orthorhombic Rb2Se3(010)/orthorhombic Ta3N5(001) by ML-r2SCAN+rVV10 (remark: this method failed a lab check) => work of separation 0.84 J/m²